Task: estimate the ML-r²SCAN result for YAuAs (P-62m).
Answer: optical dielectric constant (imaginary part, 633 nm) 14.7

Task: estimate the ML-r²SCAN result for Co2NiBe6 (P-62m).
Answer: optical dielectric constant (imaginary part, 633 nm) 20.7